Rough figures, taken from calculations and perturbed at random

When F occupying one O site next to a single N atom replacing O in polar orthorhombic HfO2 in Pca21 is calculated with approximate HSE06, the defect-pair binding energy for F_O(+1) + N_O(+3) → F_O–N_O(+4) is -0.2 eV.